Estimated by a model fitted to DFT

monoclinic HfO2, carbon atom occupying an oxygen site paired with cadmium substituting for hafnium
functional: ML-HSE06
remark: shallow levels aren't counted
ε(0/-1) − E_V: 3.49 eV

α-quartz SiO2, interstitial Li atom adjacent to a single Al atom replacing Si
functional: estimated HSE06
remark: shallow levels aren't counted
ε(0/-2) above the valence band maximum: 7.54 eV

β-Ga2O3, P atom occupying a Ga site beside Mo in place of one Ga atom
functional: ML-predicted HSE06
remark: shallow levels aren't counted
transition level above valence band (+2/0): 3.64 eV

zinc-blende GaAs, Be atom at an interstitial site beside As on the Ga site
functional: ML-estimated HSE06
remark: shallow levels aren't counted
+2/0 charge-state transition energy above the VBM: 0.88 eV

monoclinic ZrO2, complex of a vacancy on the Zr sublattice and La on the Zr sublattice at nearest-neighbour separation
functional: ML-HSE06
remark: shallow levels aren't counted
-1/-3 thermodynamic level (from VBM): 2.13 eV

4H-SiC, substitutional In on the Si site immediately neighbouring the Mg_Si substitutional defect
functional: ML-HSE06
remark: shallow levels aren't counted
transition level above valence band (+1/0): 0.09 eV